# Surrogate-model predictions for materials that may not exist (not simulated directly)

Within ML-r2SCAN+rVV10, the Pd(111)/MnP-type IrSi(011) interface (remark: this method failed a lab check) is found to have an angle of contact of 17 °.